Predictions of a model fitted to DFT for real and hypothetical materials (not first-principles results).

## AlSb(110) [F-43m] on top of KZnF3(110) [Pm-3m], coincidence cell 2
ML-r2SCAN+rVV10 with HSE06 band edges results
E_v(AlSb) - E_v(KZnF3): 4.60 eV

## P63/mmc InSe(0001) on Fm-3m Li2O(111)
ML-r2SCAN+rVV10 with HSE06 band edges results
E_v(InSe) - E_v(Li2O): -0.26 eV

## PbBrF(001) [P4/nmm] on top of Cu2ZnSnS4(001) [I-4], coincidence cell 2
ML-r2SCAN+rVV10 with HSE06 band edges results
E_v(PbBrF) - E_v(Cu2ZnSnS4): -2.30 eV

## TeO2(110) [P41212] on top of Sb2Te2Se(0001) [R-3m]
ML-r2SCAN+rVV10 with HSE06 band edges results
E_v(TeO2) - E_v(Sb2Te2Se): -1.44 eV

## MgS(100) [Fm-3m] on top of HgF2(100) [Fm-3m]
ML-r2SCAN+rVV10 with HSE06 band edges results
E_v(MgS) - E_v(HgF2): 1.49 eV

## Cs2ZrCl6(111) [Fm-3m] on top of GdGaO3(110) [Pnma]
ML-r2SCAN+rVV10 with HSE06 band edges results
remark: 4f levels left out
E_v(Cs2ZrCl6) - E_v(GdGaO3): -0.73 eV

## Ia-3 Sc2O3(110) on I4/mmm Sr2TiO4(001), fit 2
ML-r2SCAN+rVV10 with HSE06 band edges results
E_v(Sc2O3) - E_v(Sr2TiO4): -0.34 eV

## AgGaTe2(101) [I-42d] on top of BeS(100) [F-43m]
ML-r2SCAN+rVV10 with HSE06 band edges results
E_v(AgGaTe2) - E_v(BeS): 1.43 eV

## Fm-3m PbSe(100) on Fdd2 Sr3P4(110)
ML-r2SCAN+rVV10 with HSE06 band edges results
E_v(PbSe) - E_v(Sr3P4): 0.16 eV

## MgO2H2(0001) [P-3m1] on top of Rb2PtS2(011) [Immm]
ML-r2SCAN+rVV10 with HSE06 band edges results
E_v(MgO2H2) - E_v(Rb2PtS2): -3.07 eV

## Bi4O7(010) [P-1] on top of K2S3(110) [Cmc21]
ML-r2SCAN+rVV10 with HSE06 band edges results
E_v(Bi4O7) - E_v(K2S3): -0.85 eV

## CuCl(110) [F-43m] on top of PbTe(100) [Fm-3m]
ML-r2SCAN+rVV10 with HSE06 band edges results
E_v(CuCl) - E_v(PbTe): -0.39 eV

## P-3m1 La2O2S(01-11) on C2/m HgCdO2(100)
ML-r2SCAN+rVV10 with HSE06 band edges results
E_v(La2O2S) - E_v(HgCdO2): 0.50 eV

## I4/mmm Ca4As2O(001) on I41/amd ZrSiO4(110)
ML-r2SCAN+rVV10 with HSE06 band edges results
E_v(Ca4As2O) - E_v(ZrSiO4): 4.80 eV

## ZnTe(110) [F-43m] on top of HfSe3(001) [P21/m]
ML-r2SCAN+rVV10 with HSE06 band edges results
E_v(ZnTe) - E_v(HfSe3): 0.35 eV

## ZnSe(110) [F-43m] on top of AlN(10-10) [P63mc]
ML-r2SCAN+rVV10 with HSE06 band edges results
E_v(ZnSe) - E_v(AlN): 1.38 eV

## CsO(011) [Immm] on top of BeTe(110) [F-43m]
ML-r2SCAN+rVV10 with HSE06 band edges results
E_v(CsO) - E_v(BeTe): 1.19 eV

## Li2Se(111) [Fm-3m] on top of InP(100) [F-43m], coincidence cell 2
ML-r2SCAN+rVV10 with HSE06 band edges results
E_v(Li2Se) - E_v(InP): -1.14 eV

## NaBr(100) [Fm-3m] on top of AcCl3(11-20) [P63/m], coincidence cell 2
ML-r2SCAN+rVV10 with HSE06 band edges results
E_v(NaBr) - E_v(AcCl3): 1.41 eV

## InGaSb2(100) [P-4m2] [zincblende (110)] on top of ScAl3N4(010) [Cm] [wurtzite (11-20)]
ML-r2SCAN+rVV10 with HSE06 band edges results
E_v(InGaSb2) - E_v(ScAl3N4): 2.42 eV

## CdSe(110) [F-43m] on top of CaF2(111) [Fm-3m]
ML-r2SCAN+rVV10 with HSE06 band edges results
E_v(CdSe) - E_v(CaF2): 4.08 eV

## Ba3As2O8(0001) [R-3m] on top of AgScO2(0001) [R-3m]
ML-r2SCAN+rVV10 with HSE06 band edges results
E_v(Ba3As2O8) - E_v(AgScO2): -2.02 eV

## RbSmO2(10-14) [R-3m] on top of MgWO4(010) [P2/c]
ML-r2SCAN+rVV10 with HSE06 band edges results
remark: 4f levels left out
E_v(RbSmO2) - E_v(MgWO4): 1.49 eV

## ZnP2(001) [P43212] on top of ZnS(110) [F-43m]
ML-r2SCAN+rVV10 with HSE06 band edges results
E_v(ZnP2) - E_v(ZnS): 0.90 eV